Estimates for ideal, clean interfaces

rhombohedral Sb(01-15)/orthorhombic SrCaGe(001) by estimated r2SCAN+rVV10 (remark: this method failed a lab check: work of separation) => work of separation 1 J/m²